Estimates for ideal, clean interfaces

crystal & method & work of separation [J/m2] \\
\hline
film of AuSn$_4$(110) on NiB(010) & ML-estimated r²SCAN+rVV10 & 1.9 \\